Estimates for ideal, clean interfaces

At the estimated r2SCAN+rVV10 level, Ru(0001) on WSi-ended W5Si3(110) (W5Si3 structure) (remark: this method has passed no lab check, and failed one on pairs that react) shows an ideal work of separation (W_sep) of 5.16 J m⁻².

At the estimated r2SCAN+rVV10 level, P4/mmm MnIr(112) on P4/nmm TaMoN(001) shows a separation work of 2.51 J m⁻².

According to estimated r2SCAN+rVV10, rhombohedral RbDyO2(10-11) covered by body-centered tetragonal In(110) (remark: this method failed a lab check: work of separation) has a separation work of 0.8 J m⁻².

At the estimated r2SCAN+rVV10 level, TiO2(101) (P4_2/mnm) covered by tetragonal Ca4As2O(101) shows a separation work of 1.54 J m⁻².

According to estimated r2SCAN+rVV10, R-3 MgPdF6(11-20) on R-3m KLaTe2(0001) has a separation work of 0.91 J m⁻².

At the estimated r2SCAN+rVV10 level, rhombohedral KErS2(10-14) covered by antifluorite Na2Te(111) shows a separation work of 0.41 J m⁻².

According to estimated r2SCAN+rVV10, Heusler Co2MnGe(110) covered by tetragonal NbP(001) has a separation work of 4.33 J m⁻².

At the estimated r2SCAN+rVV10 level, CsCl-type SmRh(110) covered by trigonal V6C5(0001) shows a separation work of 3.8 J m⁻².

According to estimated r2SCAN+rVV10, cubic Mo3Ga(110) covered by hexagonal Tc(0001) has a separation work of 5.18 J m⁻².

At the estimated r2SCAN+rVV10 level, the B-ended aluminium diboride-structured ZrB2(0001)/Zr(0001) interface (remark: this method has passed no lab check, and failed one on pairs that react) shows an ideal work of separation (W_sep) of 7.97 J m⁻².

At the estimated r2SCAN+rVV10 level, rhombohedral SrNiF6(11-20) covered by monoclinic TaAs2(20-1) (remark: this method failed a lab check: work of separation) shows a separation work of 1.31 J m⁻².

According to estimated r2SCAN+rVV10, the B-ended rhombohedral MoB2-structured MoB2(0001)/Nb(110) interface (remark: this method has passed no lab check, and failed one on pairs that react) has an ideal work of separation (W_sep) of 5.76 J m⁻².

According to estimated r2SCAN+rVV10, cubic ZrOS(110) covered by rutile IrO2(100) (remark: this method failed a lab check: work of separation) has a separation work of 1.97 J m⁻².

According to estimated r2SCAN+rVV10, orthorhombic GaO2H(100) covered by AuCu3-type TmIn3(100) (remark: this method failed a lab check: work of separation) has a separation work of 1.13 J m⁻².

At the estimated r2SCAN+rVV10 level, rock-salt PaAs(100) covered by cubic Ni3Ge(100) shows a separation work of 4.1 J m⁻².

At the estimated r2SCAN+rVV10 level, tetragonal Nb3Si(110) covered by antiperovskite Ti3AlN(110) shows a separation work of 4.33 J m⁻².

According to estimated r2SCAN+rVV10, NaTl-type LiGa(111) covered by L12 CuAu3(111) has a separation work of 1.82 J m⁻².

According to estimated r2SCAN+rVV10, TiO2(100) (P4_2/mnm) covered by rhombohedral RbYS2(11-20) has a separation work of 0.48 J m⁻².

According to estimated r2SCAN+rVV10, the rock salt-structured HfC(110)/Cu3Au(111) interface (remark: this method has passed no lab check, and failed one on pairs that react) has an ideal work of separation (W_sep) of 3.64 J m⁻².

At the estimated r2SCAN+rVV10 level, rhombohedral RbHoS2(11-20) covered by rhombohedral KYS2(0001) shows a separation work of 0.35 J m⁻².

According to estimated r2SCAN+rVV10, cubic Si(110) covered by orthorhombic FeP2(101) has a separation work of 2.57 J m⁻².

At the estimated r2SCAN+rVV10 level, orthorhombic CoGe2(110) covered by CrB-type TaB(010) shows a separation work of 4.76 J m⁻².

According to estimated r2SCAN+rVV10, rhombohedral LiCoO2(10-14) covered by hexagonal ZrB2(0001) (remark: this method failed a lab check: work of separation) has a separation work of 4.02 J m⁻².

At the estimated r2SCAN+rVV10 level, cubic LaH2(110) covered by β-W(110) shows a separation work of 2.24 J m⁻².

According to estimated r2SCAN+rVV10, cubic BaZrO3(100) covered by pyrite-type PdAs2(100) (remark: this method failed a lab check: work of separation) has a separation work of 0.84 J m⁻².

At the estimated r2SCAN+rVV10 level, marcasite-type NiSb2(101) covered by cubic CoSi(110) shows a separation work of 1.78 J m⁻².

According to estimated r2SCAN+rVV10, orthorhombic CaCl2(110) covered by CrB-type NiB(111) (remark: this method failed a lab check: work of separation) has a separation work of 0.3 J m⁻².

According to estimated r2SCAN+rVV10, hexagonal YGa2(0001) covered by D0a TaNi3(010) has a separation work of 3.58 J m⁻².

At the estimated r2SCAN+rVV10 level, hexagonal Ta2GaC(0001) covered by rhombohedral Bi(0001) shows a separation work of 1.84 J m⁻².

At the estimated r2SCAN+rVV10 level, La(111) on AlN(10−10) (wurtzite structure) (remark: this method failed its lab check) shows an ideal work of separation (W_sep) of 2.37 J m⁻².

At the estimated r2SCAN+rVV10 level, corundum-type Mg4Nb2O9(0001) covered by rhombohedral ZnGeO3(0001) shows a separation work of 2.01 J m⁻².

At the estimated r2SCAN+rVV10 level, cubic PbS(111) covered by orthorhombic BiF3(101) shows a separation work of 0.39 J m⁻².